Estimates for ideal, clean interfaces

According to estimated r²SCAN+rVV10, hexagonal Ru (10-11) on zinc-blende AgI (110) (remark: this method failed a lab check: work of separation) has a work of separation of 1.4 J/m2.

According to estimated r²SCAN+rVV10, cubic SrTl (110) on orthorhombic CsPbBr₃ (010) (remark: this method failed a lab check: work of separation) has a work of separation of 0.94 J/m2.

At the estimated r²SCAN+rVV10 level, an Ir (001)/N-terminated TaN (0001) (tungsten carbide structure) stack (remark: this method has passed no lab check, and failed one on pairs that react) shows a work of separation of 3.46 J/m2.

At the estimated r²SCAN+rVV10 level, Pnma Co2Si(100) on P21/c TaON(100) (remark: this method failed a lab check: work of separation) shows a work of separation of 1.8 J/m2.

According to estimated r²SCAN+rVV10, NaCl-type TbAs (100) on cubic MgPd (110) has a work of separation of 1.5 J/m2.

At the estimated r²SCAN+rVV10 level, cubic Nb₃Pt (110) on cubic YPd₃ (100) shows a work of separation of 4.34 J/m2.

According to estimated r²SCAN+rVV10, I4/mcm Ta2B(101) on Fm-3m Cu(110) has a work of separation of 4.04 J/m2.

According to estimated r²SCAN+rVV10, Fd-3m HfMo2(110) on P42/m PdS(110) (remark: this method failed a lab check: work of separation) has a work of separation of 4.05 J/m2.

At the estimated r²SCAN+rVV10 level, monoclinic Cu₆Sn₅ (001) on orthorhombic Rb₂PtS₂ (001) (remark: this method failed a lab check: work of separation) shows a work of separation of 0.43 J/m2.

At the estimated r²SCAN+rVV10 level, I41md TaP(001) on Fm-3m Fe3Si(100) shows a work of separation of 4.94 J/m2.

According to estimated r²SCAN+rVV10, orthorhombic CaAg (111) on chalcopyrite AgGaTe₂ (103) (remark: this method failed a lab check: work of separation) has a work of separation of 1.4 J/m2.

According to estimated r²SCAN+rVV10, full-Heusler Co₂FeSi (111) on cubic GaAs (110) (remark: this method failed a lab check: work of separation) has a work of separation of 2.56 J/m2.

According to estimated r²SCAN+rVV10, β-Ta₂N (0001) on cubic Ti₂C (111) has a work of separation of 6.59 J/m2.

According to estimated r²SCAN+rVV10, hexagonal CrSb (0001) on orthorhombic NiSi (001) has a work of separation of 2.35 J/m2.

At the estimated r²SCAN+rVV10 level, a Cu (001)/Ta-terminated Ta₂AlC (0001) (211 MAX structure) stack (remark: this method has passed no lab check, and failed one on pairs that react) shows a work of separation of 4.62 J/m2.

According to estimated r²SCAN+rVV10, L12 Ni₃Si (100) on 1T-PtTe₂ (0001) has a work of separation of 2.36 J/m2.

At the estimated r²SCAN+rVV10 level, hexagonal YGa₂ (10-11) on tetragonal AgGaSe₂ (110) (remark: this method failed a lab check: work of separation) shows a work of separation of 1.3 J/m2.

According to estimated r²SCAN+rVV10, Fm-3m CoSi2(110) on Fdd2 Sr3P4(100) (remark: this method failed a lab check: work of separation) has a work of separation of 1.61 J/m2.

According to estimated r²SCAN+rVV10, trigonal MgBe₂N₂ (0001) on β-ZrMo₂O₈ (20-1) has a work of separation of 0.76 J/m2.

At the estimated r²SCAN+rVV10 level, tetragonal CuGaS₂ (103) on tetragonal SnO₂ (100) shows a work of separation of 0.63 J/m2.

According to estimated r²SCAN+rVV10, cubic TmAu (110) on trigonal Ti₃O (0001) has a work of separation of 3.2 J/m2.

At the estimated r²SCAN+rVV10 level, cubic LaRu₂ (110) on hexagonal Zr₅Si₃ (10-10) shows a work of separation of 4.74 J/m2.

According to estimated r²SCAN+rVV10, ζ-Fe2N-type W₂C (010) on cubic SrZrO₃ (110) (remark: this method failed a lab check: work of separation) has a work of separation of 2.31 J/m2.

According to estimated r²SCAN+rVV10, cubic Laves phase PrMg₂ (100) on tetragonal AlInAs₂ (100) [zincblende (110)] (remark: this method failed a lab check: work of separation) has a work of separation of 2.1 J/m2.

At the estimated r²SCAN+rVV10 level, SnSe (010) (Cmcm) on cubic GaSb (110) shows a work of separation of 0.35 J/m2.

According to estimated r²SCAN+rVV10, rhombohedral PtTe (0001) on orthorhombic SrGa₂Te₄ (010) (remark: this method failed a lab check: work of separation) has a work of separation of 0.42 J/m2.

At the estimated r²SCAN+rVV10 level, hexagonal NiSb (10-10) on cubic SrTl (111) shows a work of separation of 1.74 J/m2.

According to estimated r²SCAN+rVV10, cubic ScPd₃ (100) on tetragonal FeNi (101) has a work of separation of 3.59 J/m2.

According to estimated r²SCAN+rVV10, P6/mmm YSi2(10-10) on Pbam PbZrO3(001) (remark: this method failed a lab check: work of separation) has a work of separation of 1.28 J/m2.

At the estimated r²SCAN+rVV10 level, Be(0001) on WSi2(110) (molybdenum disilicide structure) (remark: this method has passed no lab check, and failed one on pairs that react) shows a work of separation of 2.89 J/m2.

At the estimated r²SCAN+rVV10 level, hexagonal Hf (10-11) on cubic MgAl₂O₄ (110) (remark: this method failed a lab check: work of separation) shows a work of separation of 2.24 J/m2.

At the estimated r²SCAN+rVV10 level, Pm-3m Ti3AlN(110) on P4/nmm ThOSe(001) (remark: this method failed a lab check: work of separation) shows a work of separation of 1.81 J/m2.